YGe on N-terminated diamond(111)
functional: ML-r2SCAN with HSE06 band edges
remark: this method failed a lab check
electron barrier height: 1.20 eV

amorphous Ag20Se36Te44
functional: ML-r2SCAN+rVV10
remark: a learned potential made the glass
volumetric mass density: 6.14 g/cc

HfScTi$_{2}$FeB$_{9}$ (Cmcm)
functional: ML-DFT-r2SCAN
plasma energy: 2.92 eV

Al$_{0.64}$Y$_{0.36}$O$_{1.19}$N$_{0.21}$ glass
functional: ML-r2SCAN+rVV10
remark: a learned potential made the glass
Young modulus: 132 GPa

face-centered cubic aluminum, dilute limit of W doping
functional: ML-DFT-r2SCAN
solution energy relative to the elemental solute: -0.13 eV

Sr$_{8}$Se$_{3}$ (R$\bar{3}$m), (0001) facet
functional: ML-rev-vdW-DF2
surface formation energy: 0.40 J m-2

antimony(0001) contact to aluminum fluoride (01$\bar{1}$2)
functional: ML-r2SCAN+rVV10 with HSE06 band edges
remark: this method failed a lab check
electron barrier height: 1.68 eV

InAs0.125P0.875/In0.3125Ga0.6875As on GaSb(001)
functional: ML-HSE06 + SOC
remark: this method failed a lab check
hole barrier from InAs$_{0.125}$P$_{0.875}$ into In$_{0.3125}$Ga$_{0.6875}$As: -0.43 eV

Ti$_{6}$Fe$_{9}$Si$_{11}$As$_{13}$ (P2$_{1}$), Ti$_{i}$ diffusion, ion charge: 3, path: the easiest
functional: ML-r2SCAN on a learned potential's paths
activation barrier for hopping: 1.28 eV

Si$_{0.73}$Mg$_{0.27}$O$_{1.53}$N$_{0.13}$ glass
functional: ML-DFT-r2SCAN
remark: a learned potential made the glass
formation energy per atom: -2.73 eV atom⁻¹

Ba$_{2}$ZnAs$_{2}$(010)/lead zirconate (011) junction
functional: ML-r2SCAN+rVV10
remark: this method failed a lab check
separation work: 1.10 J m-2

CsK$_{3}$MgI$_{6}$ (R$\bar{3}$c)
functional: ML-r2SCAN+D4
shear modulus G: 6.8 GPa

AuSb$_{2}$As (R$\bar{3}$m)
functional: ML-DFT-PBEsol
shear modulus G: 32.3 GPa

KInS$_{2}$ (R$\bar{3}$m)
functional: ML-DFT-HSE06
formation energy from the elements: -1.05 eV atom⁻¹

Ru$_{2}$GeTe (Pmc2$_{1}$), (140) facet
functional: ML-DFT-PBEsol
work function: 4.63 eV

Ba2MgRhO6 (R-3)
functional: ML-DFT-HSE06
estimated E$_{gap}$: 1.33 eV